In place of calculations or measurements, all entries below give a machine-learned model's estimate of what the named method would yield. Some random noise has been added.

ML-estimated r2SCAN puts the relaxed separation work (lower of the values for leaving the impurity on the film or on the substrate) for W(110)/Ta-terminated tungsten carbide-type TaN(10-12) with nitrogen impurities at 2.3e14 cm⁻² between film and substrate (remark: not checked against measurements) at about 4.30 J/m².
In this work, the impurity-modified work of separation for an interface holding oxygen at 0.17 monolayer coverage between Ag(001) and CdF2(111) (remark: not checked against measurements) at the ML-estimated r2SCAN level is 0.6 J/m².
Applied to the NiAl(110)/MgF2(110) interface with manganese at 3/4 monolayer coverage (remark: not checked against measurements), ML-estimated r2SCAN gives the relaxed separation energy per unit area as 0.3 J/m².
In ML-estimated r2SCAN, the relaxed separation work associated with Ag(001) on HfGeO4(001) with 0.31 ML of nitrogen between them (remark: not checked against measurements) is 0.26 J/m².
Based on ML-estimated r2SCAN+rVV10, the relaxed work of separation for Ru(0001) on tetragonal zirconia-type HfO2(001) with 7.9 nitrogen atoms per square nanometre between them (remark: this method failed a lab check: a work of adhesion's change between two substrates) is estimated at 1.67 J/m².
ML-estimated r2SCAN relaxed separation work for Ba(110) bonded to ThO2(111) with oxygen impurities at 6.6e14 cm⁻² in between (remark: not checked against measurements): 0.2 J/m².
In the case of the Cr(110)/ZnO(10-10) interface with oxygen at an areal density of 11.9 nm^-2 (remark: not checked against measurements), the impurity-modified work of separation from ML-estimated r2SCAN is 0.33 J/m².
The ML-estimated r2SCAN+rVV10 relaxed interfacial work of separation for Ru(0001) on BaSO4(100) with hydrogen at a dose of 7.1e14 cm^-2 between them (remark: this method failed a lab check: a work of adhesion's change between two substrates) is about 0.45 J/m².
Turning to In(101) in contact with Mo-terminated Mo2B(001) across an interface containing chromium at a coverage of 0.50 ML (remark: this method has passed no lab check, and failed one on pairs that react), the ML-estimated r2SCAN+rVV10 relaxed interfacial work of separation amounts to 3.0 J/m².
For a system consisting of Rh(111) bonded to LiF(001) with nitrogen at a dose of 8.1e14 cm^-2 in between (remark: not checked against measurements), the ML-estimated r2SCAN relaxed interfacial work of separation is about 0.0 J/m².
For the work of adhesion (energy per area to part the interface into relaxed surfaces, leaving the impurity where the energy is lower) of the Cu3Au(111)/Co-terminated CoSi(111) junction incorporating titanium at an areal density of 6.0 nm^-2 (remark: this method has passed no lab check, and failed one on pairs that react), ML-estimated r2SCAN+rVV10 yields 3.2 J/m².
The relaxed interfacial work of separation obtained with ML-estimated r2SCAN+rVV10 for the interface between La(001) and GaN(11-20) containing 13.2 carbon atoms per square nanometre (remark: this method failed its lab check) is 1.43 J/m².
For the Sb(0001)/RuB2(110) boundary decorated with carbon impurities at 1.1e15 cm⁻² (remark: this method has passed no lab check, and failed one on pairs that react), the relaxed interfacial work of separation at the ML-estimated r2SCAN+rVV10 level of theory is 0.5 J/m².
The ML-estimated r2SCAN functional places the separation energy per unit area (after relaxation, impurity kept on the side that minimizes the energy) for bixbyite-type In2O3(110) covered first with 0.25 ML of boron and then with RuAl(110) (remark: not checked against measurements) at about 2.4 J/m².
As for Mo(110) bonded to La2SiO5(-101) with 6.2e14 atoms/cm² of phosphorus in between (remark: not checked against measurements), the work of separation (relaxed separated slabs minus the joined interface, per unit area, with the impurity on its preferred side) with ML-estimated r2SCAN comes out at about 0.2 J/m².
Note that the ML-estimated r2SCAN+rVV10 relaxed film-substrate work of separation for TiN(001) on C49-type TiSi2(111) with phosphorus impurities at 1.0e15 cm⁻² where the two meet (remark: this method has passed no lab check, and failed one on pairs that react) is 1.42 J/m².
